Values estimated by a neural network for real and hypothetical materials (not calculations)

Task: estimate the ML-r²SCAN+rVV10 result for BL ThLaTe6 (remark: this method failed a lab check).
Answer: ideal work of separation 0.364 J/m^2

Task: estimate the ML-r²SCAN+rVV10 result for BL NbCrSe5 (remark: this method failed a lab check).
Answer: ideal work of separation 0.411 J/m^2

Q: What does ML-r²SCAN+rVV10 give for BL PtMnSeO6 (remark: this method failed a lab check)?
A: The ideal work of separation is 0.436 J/m^2.

Task: estimate the ML-r²SCAN+rVV10 result for bilayer SiSb2Te4 (remark: this method failed a lab check).
Answer: ideal work of separation 0.329 J/m^2